# Surrogate-model predictions for materials that may not exist (not first-principles results)

With ML-DFT (r2SCAN), we obtain for Rb2PdCl6 [Fm-3m] (remark: without LO-TO splitting) a highest phonon wavenumber at q = 0 (without LO–TO splitting) of 334 cm-1. Calculations on a film of Ca(111) on YF3(111) with ML-r2SCAN+rVV10 (remark: this method failed a lab check) yield an ideal work of separation of 0.89 J/m2. Calculations on a neutral O vacancy in NaBiWMoO8 [P-1] (O-rich) with ML-DFT (r2SCAN) yield a defect formation enthalpy ΔHf of 4.10 eV. With ML-HSE06 with spin–orbit coupling, we obtain for the AlGaSb (Al content 18.75%)/In0.875Ga0.125As0.1875P0.8125 heterojunction, (001) orientation, at the in-plane lattice constant of Al0.9375Ga0.0625As (remark: this method failed a lab check) a conduction band offset of In0.875Ga0.125As0.1875P0.8125 with respect to Al0.1875Ga0.8125Sb of -0.35 eV.